{"formula": "AlSb5RuS", "sg": "R-3m, rhombohedral", "xc": "ML-r²SCAN", "R at the reflectance dip [%]": 46.9}
{"formula": "ordered Mg0.5Zn0.5Zr", "sg": "P4mm, tetragonal", "xc": "ML-r²SCAN", "R at the reflectance dip [%]": 53.4}
{"formula": "La3SbP2", "sg": "Immm, orthorhombic", "xc": "ML-r²SCAN+rVV10", "R at the reflectance dip [%]": 31.6}
{"formula": "Bi8Mn4Mg3ScCs4", "sg": "P4_2/mmc, tetragonal", "xc": "ML-r²SCAN", "R at the reflectance dip [%]": 30.1}
{"formula": "Pt2Ga2Al", "sg": "P-3m1", "xc": "ML-r²SCAN", "R at the reflectance dip [%]": 41.5}
{"formula": "AlCoY4", "sg": "F-43m, cubic", "xc": "ML-r²SCAN", "R at the reflectance dip [%]": 52.1}
{"formula": "Ru2Pt2MgCa", "sg": "P-3m1, trigonal", "xc": "ML-r²SCAN", "R at the reflectance dip [%]": 54.1}
{"formula": "Ga4TePt6Se3", "sg": "P-6m2, hexagonal", "xc": "ML-r²SCAN", "R at the reflectance dip [%]": 39.9}
{"formula": "LaFe3Co4", "sg": "Pmmm", "xc": "ML-r²SCAN", "R at the reflectance dip [%]": 54.3}
{"formula": "Cu5Rh5P2", "sg": "F-43m, cubic", "xc": "ML-r²SCAN", "R at the reflectance dip [%]": 50.3}
{"formula": "NiNaRb2Cl6", "sg": "P-3m1, trigonal", "xc": "ML-r²SCAN+U+rVV10", "R at the reflectance dip [%]": 2.6}
{"formula": "Sn3Rh2Zr3", "sg": "P-62m, hexagonal", "xc": "ML-r²SCAN", "R at the reflectance dip [%]": 49.0}